We used a machine-learned model to estimate what the named method would give for every value below; these are not calculations or measurements. Some random noise has been added.

Entry for Sb on O's site next to Si on O's site in wurtzite ZnO (P63mc): ML-HSE06 pairing energy (> 0 is attractive) for neutral defects = about 1.55 eV.
The ML-HSE06 binding energy (positive if they attract) (between neutral defects) for the Ag_{i}-Cd_{Zr} complex in tetragonal ZrSiO4 (I41/amd, No. 141) is 5.89 eV.
Property: binding energy (positive if they attract) (between neutral defects); system: a complex of a Sc substitutional on Si and a F interstitial (Sc_Si–F_i) in alpha-quartz SiO2 (P3_221, No. 154); ML-HSE06 value: 1.28 eV.
We consider a niobium interstitial adjacent to substitutional zinc in diamond (C), for which the ML-HSE06 complex binding energy (neutral defects, energy cost of separating the pair) is 6.8 eV.
In the case of monolayer MoTe2 with the Ta-on-Te substitution sitting right next to substitutional P on the Mo site, the neutral binding energy (referenced to the two isolated neutral defects, positive if pairing is favoured) from ML-HSE06 is about 2.9 eV.
The ML-HSE06 prediction for the association energy (energy cost of separating the pair) for neutral pair from neutral constituents of a defect pair of Li at an interstitial site and Ti at an interstitial site in 2H-WS2 (P63/mmc) is 0.82 eV.
